| Formula | Functional | Valence offset (film less substrate) [eV] |
|---|---|---|
| film of tetragonal GeO2(100) on BeO(11-20) | ML-r²SCAN+rVV10 with HSE06 band edges | -0.38 |